Estimates for ideal, clean interfaces

- ZrSiO4(110) with a BAs(110) overlayer: surrogate r²SCAN+rVV10 work of separation 0.47 J/m²
- Ca2SiO4(100) with a CdCN2(01-12) overlayer: surrogate r²SCAN+rVV10 work of separation 0.99 J/m²
- LaOCl(001) with a CrB(111) overlayer: surrogate r²SCAN+rVV10 (remark: this method failed a lab check: work of separation) work of separation 0.47 J/m²
- CuAu(110) with an AuSn(10-11) overlayer: surrogate r²SCAN+rVV10 work of separation 1.97 J/m²